- Ta3C [Pmmn]: ML-r2SCAN shear modulus 111 GPa
- Zn(0001)/MoO<sub>2</sub>(100) interface: ML-r2SCAN+rVV10 (remark: this method failed a lab check) work of separation 0.87 J/m²
- Ge/Al<sub>0.375</sub>In<sub>0.625</sub>P heterojunction, (001) orientation, at the in-plane lattice constant of Al<sub>0.75</sub>Ga<sub>0.25</sub>Sb: ML-HSE06+SOC (remark: this method failed a lab check) hole barrier from the first layer into the second 1.02 eV
- Ac<sub>8</sub>As<sub>4</sub>Se<sub>3</sub> [C2/m, monoclinic]: ML-r2SCAN+rVV10 plasma frequency 3.01 eV
- UGa<sub>4</sub>As<sub>5</sub>P [P1, triclinic]: ML-r2SCAN electron effective mass 5.7 m_e
- Sr2MnV2O6 [P21]: ML-r2SCAN shear modulus 60 GPa
- ScPt [Cmcm, orthorhombic], (110) facet: ML-r2SCAN work function 3.63 eV
- melt-quenched amorphous Mg–Se–S (40 at.% Mg, 13 at.% Se and 47 at.% S): ML-r2SCAN with HSE06's shift (remark: a learned potential made the glass; this method failed a lab check) estimated Tauc gap 3.37 eV
- GaSb/In<sub>0.5</sub>Al<sub>0.5</sub>As<sub>0.75</sub>Sb<sub>0.25</sub> heterojunction, (001) orientation, at the in-plane lattice constant of InAs<sub>0.625</sub>P<sub>0.375</sub>: ML-HSE06+SOC (remark: this method failed a lab check) hole barrier from the first layer into the second 0.71 eV
- NaSiNbO<sub>5</sub> [P2<sub>1</sub>/c, monoclinic]: ML-r2SCAN+rVV10 shear modulus 56 GPa
- K(110)/YF<sub>3</sub>(001) interface: ML-r2SCAN+rVV10 with HSE06 band edges electron barrier 2.32 eV
- LiTaO<sub>3</sub> [R3c, rhombohedral], Li_Ta + Ta_Li antisite pair, charge: 0: ML-r2SCAN energy to exchange two nearby atoms 2.16 eV
- Ta<sub>5</sub>Al<sub>11</sub> [P4mm, tetragonal]: ML-r2SCAN estimated band gap 0.00 eV
- Ca12Al3GaP12 [Fd-3m], at 300 K: ML-r2SCAN isotopically pure lattice thermal conductivity 2.63 W/(m K)
- Y3IrAl3SnGe [P-6]: ML-r2SCAN estimated band gap 0.00 eV
- Zn2V2O5(SeO3)2 [P63mc]: ML-HSE06 estimated band gap 3.94 eV
- SiO<sub>2</sub>/HfO<sub>2</sub> (amorphous, oxide dipole layer with Mo/V = 75/25): ML-r2SCAN (remark: a learned potential made the glass; this method failed a lab check; the HfO2 is largely crystalline) threshold shift -0.240 V
- N<sub>4</sub>Si<sub>3</sub> [Cmcm, orthorhombic], (131) facet: ML-r2SCAN surface energy 2.21 J/m2
- Fe2Cu [Fd-3m]: ML-r2SCAN shear modulus 66 GPa
- GaTeBr [Pnma, orthorhombic], (011) facet: ML-r2SCAN+D4 ionization potential 6.36 eV
- Ge2TeS6 [Cmmm], Co on Ge's site, in the growth that favours it most: ML-r2SCAN+rVV10 with HSE06 band edges (remark: further charges may be stable) formation energy with Fermi level in mid gap 0.84 eV
- MgSnAsP [Cc], (010) surface, from the bulk band edges: ML-HSE06 ionization potential 5.63 eV
- AlP<sub>8</sub>H<sub>14</sub>S<sub>11</sub>Cl<sub>9</sub> [P-1, triclinic]: ML-HSE06 estimated band gap 4.12 eV
- BaFeZnAs<sub>2</sub> [P4/nmm, tetragonal]: ML-r2SCAN estimated band gap 0.00 eV